Surrogate-model predictions

ML-estimated r2SCAN+rVV10 predicts that cubic TiRu (110) on rhombohedral CdCN2 (11-20) (remark: this method failed a lab check: work of separation) has a work of separation of 2.14 J/m².
ML-estimated r2SCAN+rVV10 gives rhombohedral Sr3P2O8 (0001) on corundum-type Mg4Nb2O9 (0001) a work of separation of 2 J/m².
ML-estimated r2SCAN+rVV10 predicts that hexagonal Ru7B3 (10-10) on AlB2-type ThNi2 (10-10) has a work of separation of 4.55 J/m².
ML-estimated r2SCAN+rVV10 gives cubic AlP (110) on rhombohedral Ga2O3 (01-12) a work of separation of 1.24 J/m².
ML-estimated r2SCAN+rVV10 gives cubic ZrC (100) on monoclinic BiVO4 (010) (remark: this method failed a lab check: work of separation) a work of separation of 1.28 J/m².
ML-estimated r2SCAN+rVV10 predicts that tetragonal TiAl (001) on cubic ZrMo2 (111) has a work of separation of 5.34 J/m².
ML-estimated r2SCAN+rVV10 predicts that orthorhombic Ag2SO4 (111) on tetragonal BiOI (001) has a work of separation of 0.39 J/m².
ML-estimated r2SCAN+rVV10 gives F-43m InP(111)A on P-3m1 La2O2S(0001) a work of separation of 1.08 J/m².
ML-estimated r2SCAN+rVV10 predicts that rhombohedral Ni3S2 (10-11) on monoclinic Ag2SiS3 (001) (remark: this method failed a lab check: work of separation) has a work of separation of 0.59 J/m².
ML-estimated r2SCAN+rVV10 gives C40 TaGe2 (0001) on D0a TaNi3 (001) a work of separation of 4.35 J/m².
ML-estimated r2SCAN+rVV10 predicts that fcc Cu (100) on tetragonal Pd4S (100) has a work of separation of 3.37 J/m².
ML-estimated r2SCAN+rVV10 predicts that cubic Mg2Ge (110) on tetragonal Ba2PbO4 (001) has a work of separation of 1.76 J/m².
ML-estimated r2SCAN+rVV10 predicts that tetragonal ZrS (001) on cubic MgTe2 (100) (remark: this method failed a lab check: work of separation) has a work of separation of 0.49 J/m².
ML-estimated r2SCAN+rVV10 predicts that trigonal SiTe2 (0001) on hexagonal WC (11-20) has a work of separation of 1.79 J/m².
ML-estimated r2SCAN+rVV10 predicts that TiN (001)/ScB2 (10−11) (remark: this method has passed no lab check, and failed one on pairs that react) has a work of separation of 2.06 J/m².
ML-estimated r2SCAN+rVV10 predicts that Pu2C3-type Y2C3 (110) on hexagonal SrP (10-10) (remark: this method failed a lab check: work of separation) has a work of separation of 1.72 J/m².
ML-estimated r2SCAN+rVV10 gives hexagonal Hf (10-10) on cubic ZrIr3 (100) a work of separation of 6.01 J/m².
ML-estimated r2SCAN+rVV10 gives hexagonal TaS2 (0001) on antiperovskite K3OI (100) (remark: this method failed a lab check: work of separation) a work of separation of 0.79 J/m².
ML-estimated r2SCAN+rVV10 gives I4/mmm Ba2HfS4(001) on R-3c ScBO3(10-14) a work of separation of 0.77 J/m².
ML-estimated r2SCAN+rVV10 gives hexagonal GaN (10-10) on cubic RbI (100) a work of separation of 0.7 J/m².
ML-estimated r2SCAN+rVV10 predicts that hexagonal Ta2AlC (0001) on rhombohedral Ga2O3 (01-12) (remark: this method failed a lab check: work of separation) has a work of separation of 3.39 J/m².
ML-estimated r2SCAN+rVV10 predicts that P6/mmm NdGa2(0001) on Imm2 Cu2GeTe3(101) has a work of separation of 2.28 J/m².
ML-estimated r2SCAN+rVV10 gives CsCl-type PrCd (110) on hexagonal TaSi2 (10-10) a work of separation of 2.69 J/m².
ML-estimated r2SCAN+rVV10 gives AlB2-type ThNi2 (10-10) on vacancy-ordered double perovskite Cs2ZrCl6 (110) (remark: this method failed a lab check: work of separation) a work of separation of 0.54 J/m².